formula & symmetry & functional & result \\
\hline
trigonal Mg$_2$Pt$_3$Bi intermetallic & P$\bar{3}$m1, trigonal & ML-r²SCAN & imaginary part of the interband dielectric function at 1.25 eV 31.6 \\
orthorhombic CuGa$_2$Co intermetallic & Cmcm, orthorhombic & ML-r²SCAN & worst-axis ρ$_{0λ}$ 36.5 ×10⁻¹⁶ Ω m² \\
Hf2Ga3Pt4 & Cmce & ML-r²SCAN & imaginary part of the interband dielectric function at 1.25 eV 29.3 \\
tetragonal Sr$_4$BaAg intermetallic & P4/mmm, tetragonal & ML-r²SCAN & imaginary part of the interband dielectric function at 1.5 eV 13.6 \\